Estimates, from a fitted model

Columns: ML-estimated high-frequency dielectric constant; ML-estimated Debye characteristic temperature [K]; ML-estimated atomic volume [Å³]
Li₀.₀₄Te₀.₉₆, 25.7 155 33.2
K₆MgO₄, 2.78 326 19.00
LiRb3Br4, 2.46 147 36.1
CoCl, 4.46 216 18.67
Ho₂Se₃, 6.8 228 27.1
Mg₀.₉₇Zn₀.₀₃As₂ (I4₁22), 8.9 265 23.7
SeRhSb, 19.1 329 19.59
Sc0.08Al1.92O3, 3.10 961 8.89
K2PbI4, 4.43 118 43.4
MnMg2Sb2, 11.7 244 25.2